Within ML-r2SCAN with HSE06 band edges, zinc incorporated on the thallium sublattice (Zn_{Tl}) in orthorhombic NaTlS₂ [Pna2₁] (remark: further charges may be stable) is found to have a charge-state transition level (1+/0) referenced to the VBM of 0.63 eV. Within ML-r2SCAN+rVV10 with HSE06 band edges, gallium incorporated on the carbon sublattice (Ga_{C}) in tetragonal YCF₇ [I4/mcm] (remark: further charges may be stable) is found to have a charge-state transition level (1+/0) referenced to the VBM of 1.62 eV. Fluorine incorporated on the sulfur sublattice (F_{S}) in triclinic K₂Au₂SnS₄ [P1̄] was studied in ML-DD-RSH-CAM (remark: further charges may be stable), where its charge-state transition level (1+/0) referenced to the VBM equals 1.96 eV. Within ML-r2SCAN+rVV10 with HSE06 band edges, a substitutional oxygen dopant (O_{P}) in triclinic P [P1̄] (remark: further charges may be stable) is found to have a charge-state transition level (1+/0) referenced to the VBM of 0.35 eV.